Surrogate-model predictions (not first-principles results):

| Crystal | Functional | Valence-band edge of ZnSnAs₂ above that of CdZnTe₂ [eV] |
|---|---|---|
| tetragonal ZnSnAs₂(110)/tetragonal CdZnTe₂(100) [zincblende (110)] interface | ML-r2SCAN+rVV10 with HSE06 band edges | 0.32 |